Estimates, from a fitted model

compound | ML-estimated energy of formation [eV/atom]
Ca₂LiIO₆ = -2.11
Cd2Cu (Fddd) = -0.02
Ca₂TeO₂ = -2.48
rhombohedral ScI₃ (R3̄) = -1.40
MnMoH₂O₅ = -1.71
RbCoF₄ = -2.52
trigonal Se₀.₇₂Te₀.₂₈ (P3₁21) = -0.02
Cr₂Ge₂S₇ = -0.65